Estimates, from a fitted model

ML-estimated linear coefficient of thermal expansion [10⁻⁶/K]
CrO₄Zn: 10.3
MoCl6: 34.1
Li₂H₂₀CO₁₃: 28.6
Dy₀.₉₆Au₀.₀₄I₃: 23.9
Cd3Ga2Si3O12: 6.4
In₆PbS₁₀: 13.4
GeMoO₄: 5.7
AlNiZr₂: 10.2